Estimates, from a fitted model

ML-estimated atomic volume [Å³]
Na2Ni1.54Co0.46TeO6, 11.4
I2P3Sr3 (Pnma), 31
K4As3 (I-43d), 33
VSrAs2O8, 13.3
CaPb3Sb2O9 (C2/c), 14.4
Mo4Ca3Cs2O16, 17.7
Pb4Pt3Zn6Nd4O26, 12.6
Ba2Sm2S7, 26